V2Fe9Mo2Pt5 (Pmmm) by ML-DFT-r2SCAN => intraband plasma frequency 3.43 eV
Rh$_3$Ga$_3$Ti$_8$Ta$_4$Sc$_4$Hf$_2$ (Pmn2$_1$) by ML-DFT-r2SCAN => intraband plasma frequency 1.90 eV
FeRuIr2 (I4/mmm) by ML-DFT-r2SCAN => intraband plasma frequency 4.38 eV
AgCu$_2$La$_3$ (P$\bar{3}$m1) by ML-DFT-r2SCAN => intraband plasma frequency 4.40 eV
Zr$_2$N (P4$_2$/mnm) by ML-DFT-r2SCAN => intraband plasma frequency 4.05 eV
Sn$_4$RuMn (I422) by ML-DFT-r2SCAN => intraband plasma frequency 2.59 eV
Ta$_5$RuSe$_8$ (P2/m) by ML-DFT-r2SCAN => intraband plasma frequency 1.95 eV
Pd$_3$Ag$_4$Sc$_2$ (Fmmm) by ML-DFT-r2SCAN => intraband plasma frequency 4.03 eV
IrAg$_9$InAl$_2$Mg$_7$ (I$\bar{4}$m2) by ML-DFT-r2SCAN => intraband plasma frequency 5.86 eV
ZrV$_2$Ge$_6$ (C222) by ML-DFT-r2SCAN => intraband plasma frequency 3.40 eV
Pd$_{10}$Ni$_3$Zn$_2$Ti$_{15}$ (P$\bar{4}$2m) by ML-DFT-r2SCAN => intraband plasma frequency 2.90 eV
CuHoGe (P6$_3$/mmc) by ML-DFT-r2SCAN => intraband plasma frequency 2.71 eV
Mn$_6$HfGe$_6$ (P6/mmm) by ML-DFT-r2SCAN => intraband plasma frequency 1.92 eV
BiMnScTeAsSe (Amm2) by ML-DFT-r2SCAN => intraband plasma frequency 2.97 eV
La5MgIn4 (P4/mmm) by ML-DFT-r2SCAN => intraband plasma frequency 2.65 eV
Zn$_4$RuHf$_5$ (P4/mmm) by ML-DFT-r2SCAN => intraband plasma frequency 2.21 eV
Au$_4$LiNa$_2$ (R$\bar{3}$m) by ML-DFT-r2SCAN => intraband plasma frequency 4.97 eV
PrAgAsP (P21/m) by ML-r2SCAN+rVV10, from the Fermi surface => average plasma frequency ω$_p$ 2.35 eV
TiCrC2 (P63/mmc) by ML-DFT-r2SCAN => intraband plasma frequency 1.29 eV
Pt$_2$In$_3$Cd$_4$Zn (I222) by ML-DFT-r2SCAN => intraband plasma frequency 5.52 eV
Al$_2$Ta$_5$Sb (Fmmm) by ML-DFT-r2SCAN => intraband plasma frequency 2.78 eV
Ga$_6$PtLa (P4/mmm) by ML-DFT-r2SCAN => intraband plasma frequency 4.82 eV
GaRh$_3$Ti$_2$ (P$\bar{3}$m1) by ML-DFT-r2SCAN => intraband plasma frequency 2.61 eV
NbCr4In (F-43m) by ML-DFT-r2SCAN => intraband plasma frequency 3.54 eV
Al$_2$W$_5$Hf (P$\bar{4}$m2) by ML-DFT-r2SCAN => intraband plasma frequency 3.01 eV
Al$_2$Pt$_9$Pd (P4/mmm) by ML-DFT-r2SCAN => intraband plasma frequency 4.38 eV
Al$_3$NiLu$_3$Si$_2$ (P$\bar{6}$2m) by ML-DFT-r2SCAN => intraband plasma frequency 3.50 eV
Ag$_4$Cu$_3$ZnLa$_{16}$ (P$\bar{4}$3m) by ML-DFT-r2SCAN => intraband plasma frequency 1.65 eV
Al$_7$MgBa$_2$ (P$\bar{4}$m2) by ML-DFT-r2SCAN => intraband plasma frequency 3.30 eV
Ni$_6$EuB$_9$ (Pc) by ML-DFT-r2SCAN => intraband plasma frequency 2.02 eV
UCu5Sn (P63/mmc) by ML-DFT-r2SCAN => r2SCAN plasma frequency 2.44 eV
AuPt$_2$CuTi$_4$ (P4/mmm) by ML-DFT-r2SCAN => intraband plasma frequency 4.57 eV